Values estimated by a neural network for real and hypothetical materials.

Within ML-r2SCAN, double perovskite Ca₂AlNbO₆ is found to have a hole mass of 3.7 m₀.